Predictions of a model fitted to DFT for possibly hypothetical materials (not first-principles results).

ML-r2SCAN meta-GGA predicts that Mg<sub>5</sub>Ir [Cmmm] has a v<sub>l</sub> of 4.72 km/s.
ML-r2SCAN meta-GGA gives MoNiP8 [P-31c] a color coordinate L* of 76.6.